Estimated by a model fitted to DFT

compound  space group  case  method  remark  result
theta-aluminum oxide  -  gallium-nitrogen pair (Ga_Al–N_O)  estimated HSE06  shallow levels aren't counted  ε(0/+1) − Ev 1.28 eV
c-indium(III) oxide  -  tin-manganese pair (Sn_In–Mnᵢ)  surrogate HSE06  shallow levels aren't counted  ε(+1/+2) − Ev 2.19 eV
4H-silicon carbide  -  arsenic-oxygen pair (As_C–O_C)  ML-HSE06  shallow levels aren't counted  ε(+1/+3) − Ev 1.31 eV
monoclinic zirconium dioxide  P2₁/c, monoclinic  carbon-cobalt pair (C_O–Coᵢ)  estimated HSE06  shallow levels aren't counted  ε(+7/+8) − Ev 1.59 eV
β-gallium(III) oxide  -  calcium-molybdenum pair (Ca_Ga–Mo_Ga)  ML-HSE06  shallow levels aren't counted  ε(−1/0) − Ev 3.61 eV
IGZO  P2/m, monoclinic  beryllium-niobium pair (Be_Ga–Nb_Ga), ordered alloy phase  ML-HSE06  shallow levels aren't counted  ε(+1/+2) − Ev 0.04 eV
gallium(III) nitride  -  carbon-tantalum pair (C_Ga–Ta_Ga)  surrogate HSE06  shallow levels aren't counted  ε(0/+1) − Ev 3.01 eV
α-quartz silicon dioxide  -  carbon-zinc pair (C_O–Zn_Si)  ML-HSE06  shallow levels aren't counted  ε(0/+1) − Ev 3.46 eV